Estimated by a model fitted to DFT

[ML-r2SCAN+rVV10] AgScO₂(01-12)/NaTlO₂(10-14) interface: work of separation W_sep = 1.4 J m-2
[ML-r2SCAN+rVV10] HgIn(10-14)/Fe₃Al₂Si₄(001) interface: work of separation W_sep = 2.2 J m-2
[ML-r2SCAN+rVV10] Pm-3m FeNi3(111) on P-421m BaSe3(100) (remark: this method failed a lab check: work of separation): work of separation W_sep = 2.3 J m-2
[ML-r2SCAN+rVV10] TaSb₂(001)/AlN(10-10) interface (remark: this method failed a lab check: work of separation): work of separation W_sep = 2.7 J m-2
[ML-r2SCAN+rVV10] TiB₂(10-12)/Hf₂S(0001) interface: work of separation W_sep = 4.8 J m-2
[ML-r2SCAN+rVV10] Pnma Fe3C(010) on P-31m CaSb2O6(11-20) (remark: this method failed a lab check: work of separation): work of separation W_sep = 3.5 J m-2
[ML-r2SCAN+rVV10] Al(100)/RuS₂(100) interface (remark: this method failed a lab check: work of separation): work of separation W_sep = 1.8 J m-2
[ML-r2SCAN+rVV10] I4/mmm Sm2O2Te(102) on I4/mmm Sr2ZnN2(001): work of separation W_sep = 1 J m-2
[ML-r2SCAN+rVV10] cubic TaN(100)/TiB(101) interface: work of separation W_sep = 4 J m-2
[ML-r2SCAN+rVV10] V₂O₅(001)/RbDyO₂(0001) interface: work of separation W_sep = 0.8 J m-2
[ML-r2SCAN+rVV10] C2/m Y2Si2O7(110) on Fd-3m C(100): work of separation W_sep = 1.2 J m-2
[ML-r2SCAN+rVV10] Fm-3m Pt(111) on Fm-3m HgPo(110): work of separation W_sep = 2.3 J m-2
[ML-r2SCAN+rVV10] CuAu₃(111)/Bi₂Te₂S(0001) interface (remark: this method failed a lab check: work of separation): work of separation W_sep = 0.7 J m-2
[ML-r2SCAN+rVV10] AuSn(10-11)/ScSb(100) interface: work of separation W_sep = 1.1 J m-2
[ML-r2SCAN+rVV10] CoB(110)/Sr₂PdO₃(001) interface (remark: this method failed a lab check: work of separation): work of separation W_sep = 1.4 J m-2
[ML-r2SCAN+rVV10] Ac(111)/AlAs(110) interface (remark: this method failed a lab check: work of separation): work of separation W_sep = 1.6 J m-2